Task: estimate the ML-r2SCAN result for CeNiGa$_{6}$ [#123].
Answer: shear modulus μ 44.3 GPa

Q: What does ML-r2SCAN give for Hf3VRu4 [P4/mmm]?
A: The shear modulus μ is 100 GPa.